Estimates for ideal, clean interfaces

| Crystal | Functional | Remark | Work of separation [J/m²] |
|---|---|---|---|
| hexagonal nickel antimonide (0001)/rock-salt erbium arsenide (100) interface | estimated r²SCAN+rVV10 | - | 2.03 |
| orthorhombic molybdenum diphosphide (010)/tetragonal molybdenum dioxide (100) interface | estimated r²SCAN+rVV10 | - | 1.51 |
| cubic LaMg(110)/tetragonal zinc cyanamide (110) interface | estimated r²SCAN+rVV10 | this method failed a lab check: work of separation | 1.35 |
| cubic SrMg(100)/hexagonal YGa2(10-11) interface | estimated r²SCAN+rVV10 | - | 1.7 |
| cubic lead titanate (100)/trigonal strontium metaantimonate (10-12) interface | estimated r²SCAN+rVV10 | - | 1.49 |
| CsCl-type HoHg(110)/cubic dysprosium oxide (110) interface | estimated r²SCAN+rVV10 | this method failed a lab check: work of separation | 2.05 |
| β-Mo2N(101)/columbite magnesium niobate (100) interface | estimated r²SCAN+rVV10 | this method failed a lab check: work of separation | 1.99 |
| α-Pa(101)/β-BaCu4S3(010) interface | estimated r²SCAN+rVV10 | this method failed a lab check: work of separation | 1.96 |